Values estimated by a neural network (not first-principles results):

[ML-r2SCAN] RbK4Li2Te2 (Pnma, No. 62), neutral potassium-site vacancy, K-rich: defect formation energy = 0.76 eV
[ML-r2SCAN] YPt2 (Cmcm, No. 63), neutral platinum-site vacancy, Pt-rich: defect formation energy = 1.34 eV